Rough figures, taken from calculations and perturbed at random

Task: estimate the approximate DFT-HSE06 result for the (H_i + Ge_Al) complex in wurtzite AlN (P63mc).
Answer: binding energy of the complex (isolated defects minus complex) for (Ge_Al–H_i)^{0} formed from Ge_Al^{1+} + H_i^{1-} 0.69 eV

Task: estimate the approximate DFT-HSE06 result for a complex of vanadium substituting for Si and Ge substituting for Si in 4H-SiC.
Answer: binding energy of the complex (isolated defects minus complex) for (Ge_Si–vanadium_Si)^{1+} formed from Ge_Si^{0} + vanadium_Si^{1+} 0.12 eV

Task: estimate the approximate DFT-HSE06 result for the (Vac_O + Al_Hf) complex in ferroelectric orthorhombic HfO2.
Answer: binding energy of the complex (isolated defects minus complex) for E_F at the CBM -0.08 eV

Q: What does approximate DFT-HSE06 give for the (Vac_O + Sr_Zr) complex in m-ZrO2?
A: The binding energy of the complex (isolated defects minus complex) for (Sr_Zr–Vac_O)^{2-} formed from Sr_Zr^{2-} + Vac_O^{0} is 0.24 eV.